Values estimated by a neural network for materials that may not exist

ML-DFT (r2SCAN) run on (1 0 0) cubic La1 O4 Pd3 surface in Pm-3n finished: γ_surf = 1.48 J m-2
ML-r2SCAN+U and HSE06 run on NbSb(AsO4)2 in P21/m finished: static dielectric constant = 19.2
ML-DFT (r2SCAN) run on (2 0 -3) monoclinic In4 Sr3 Zn2 surface in C2/m finished: electron work function = 3.26 eV
ML-DFT (r2SCAN) run on monoclinic Au2 Ni1 Pd2 in C2/m, Au/Pd site exchange, charge: 0 finished: ΔE for site exchange of a nearby atom pair = 0.04 eV
ML-r2SCAN+U run on Cd2Al2O5 in Ima2, neutral O vacancy, O-rich finished: E_f = 3.77 eV
ML-DFT (r2SCAN) run on Na4Hf3Be8 in R-3m, (01-12) surface finished: γ_surf = 0.64 J m-2
ML-DFT (r2SCAN) run on Ti3Rh5 on N-terminated diamond(110) finished: interfacial energy γ = 4.99 J m-2
ML-r2SCAN+rVV10 with HSE06 band edges run on Co2Si(101) (Pnma)/MgTi2O5(001) (Cmcm) (remark: this method failed a lab check) finished: electron Schottky barrier = 0.93 eV